Task: estimate the ML model of a dielectric-dependent hybrid with spin–orbit coupling result for the YAl0.5In0.5O3–LaAl0.75In0.25O3 heterointerface (substrate: SrTiO3(001)) (remark: this method failed a lab check).
Answer: electron barrier from the first layer into the second 0.04 eV

Task: estimate the ML-r²SCAN result for the (011) face of monoclinic Ga2NiSc8 in No. 12.
Answer: work function 3.21 eV

Q: What does ML-r²SCAN give for Fe2SiO4 in I-42d (remark: without LO-TO splitting)?
A: The highest zone-center phonon is 931 cm⁻¹.

Task: estimate the ML-r2SCAN+rVV10 result for triclinic ZrCdCs2Se4 in No. 1.
Answer: mean lattice thermal conductivity with one isotope of each element at 300 K by the Boltzmann equation in r2SCAN 0.36 W/(m K)

Q: What does ML-r²SCAN give for the (010) face of monoclinic Cd2SiGeO6 in No. 14?
A: The surface energy is 1.07 J/m².

Task: estimate the ML-r2SCAN+rVV10 result for a-Al0.52Si0.28Y0.11Ge0.09Ox (remark: a learned potential made the glass).
Answer: Young's modulus 107 GPa

Q: What does ML-r²SCAN give for cubic InCuPtNi in No. 216?
A: The bulk modulus is 173 GPa.

Task: estimate the ML-r²SCAN result for Hf3Ni on amorphous Al2O3 with 2 O/nm² between them (remark: a learned potential made the glass; this method failed a lab check).
Answer: effective work function 3.68 eV